Output of a DFT surrogate for real and hypothetical materials (not first-principles results)

Al$_{3}$C$_{3}$La in R3c, no. 161, temperature: 300
functional: ML-r²SCAN
directionally averaged lattice thermal conductivity κ$_{l}$ at 300 K for a monoisotopic composition (Peierls–Boltzmann equation, r2SCAN): 8 W/(m·K)

HfRb$_{2}$SeTe$_{2}$ in C2/m, no. 12, T = 300 K
functional: ML-r²SCAN
isotope-pure lattice thermal conductivity (LTC): 0.6 W/(m·K)

Cs2I2O in Pmc21
functional: ML-r²SCAN
directionally averaged lattice thermal conductivity κ$_{l}$ at 300 K for a monoisotopic composition (Peierls–Boltzmann equation, r2SCAN): 0.31 W/(m·K)

Pt$_{4}$Sb$_{4}$Zr$_{3}$ in I4mm, no. 107, temperature: 300
functional: ML-r²SCAN
directionally averaged lattice thermal conductivity κ$_{l}$ at 300 K for a monoisotopic composition (Peierls–Boltzmann equation, r2SCAN): 6 W/(m·K)

GaAl4Sb5 in R3m, temperature: 300
functional: ML-r²SCAN+rVV10
directionally averaged lattice thermal conductivity κ$_{l}$ at 300 K for a monoisotopic composition (Peierls–Boltzmann equation, r2SCAN): 41 W/(m·K)

Ag$_{5}$As$_{4}$Cs$_{5}$Zn in P2$_{1}$/m, no. 11, T = 300 K
functional: ML-r²SCAN+rVV10
isotope-pure lattice thermal conductivity (LTC): 0.5 W/(m·K)

BaCs$_{2}$Se$_{2}$ in Pnma, no. 62
functional: ML-r²SCAN+rVV10
directionally averaged lattice thermal conductivity κ$_{l}$ at 300 K for a monoisotopic composition (Peierls–Boltzmann equation, r2SCAN): 0.4 W/(m·K)

Ag$_{2}$Be$_{9}$S$_{10}$ in P$\bar{4}$m2, no. 115, T = 300 K
functional: ML-r²SCAN+rVV10
isotope-pure lattice thermal conductivity (LTC): 8 W/(m·K)

Cd$_{3}$STe$_{2}$ in Imm2, no. 44, T = 300 K
functional: ML-r²SCAN+rVV10
isotope-pure lattice thermal conductivity (LTC): 4 W/(m·K)

CeInO$_{3}$ in P$\bar{3}$1m, no. 162, T = 300 K
functional: ML-r²SCAN
isotope-pure lattice thermal conductivity (LTC): 7 W/(m·K)

Ba$_{2}$Li$_{3}$N$_{4}$Ta in C2/c, no. 15, T = 300 K
functional: ML-r²SCAN
isotope-pure lattice thermal conductivity (LTC): 1.9 W/(m·K)

ordered Mg$_{0.75}$Cd$_{0.25}$Te in I$\bar{4}$2m, no. 121, temperature: 300
functional: ML-r²SCAN+rVV10
directionally averaged lattice thermal conductivity κ$_{l}$ at 300 K for a monoisotopic composition (Peierls–Boltzmann equation, r2SCAN): 6 W/(m·K)